# Surrogate-model predictions for materials that may not exist (not first-principles results)

Formula; Symmetry; Case; Method; Remark; Formation energy for EF in the middle of the band gap [eV]
ZnSnO3; R3c; Cd interstitial defect (Cd_i), in the growth environment that most promotes this defect; ML-r2SCAN with HSE06 band edges; further charges may be stable; 0.7
Ba3Ga2F12; Pnnm; O atom occupying a F lattice site (OF), in the growth environment that most promotes this defect; ML-r2SCAN with HSE06 band edges; further charges may be stable; 0.9
YBiSb2O8; P2/c; Si atom occupying a Sb lattice site (SiSb), in the growth environment that most promotes this defect; ML-r2SCAN with HSE06 band edges; further charges may be stable; 2.1
Cu3NbSe4; P-43m; Nb vacancy defect (VNb), in the growth environment that most promotes this defect; ML-r2SCAN+rVV10 with HSE06 band edges; further charges may be stable; 1.6
Ag3Cu3P2S8; P1; Mn atom occupying a Cu lattice site (MnCu), in the growth environment that most promotes this defect; ML-r2SCAN with HSE06 band edges; further charges may be stable; 0.8
CaMgGe2O6; C2/c; Mn atom occupying a Mg lattice site (MnMg), in the growth environment that most promotes this defect; ML-r2SCAN with HSE06 band edges; further charges may be stable; -0.4
W7MoSe16; P-6m2; In atom occupying a Mo lattice site (InMo), in the growth environment that most promotes this defect; ML-r2SCAN+rVV10 with HSE06 band edges; further charges may be stable; 2.8
In3SbTe6; P21/m; Te vacancy defect (VTe), in the growth environment that most promotes this defect; ML-r2SCAN+rVV10 with HSE06 band edges; further charges may be stable; 0.9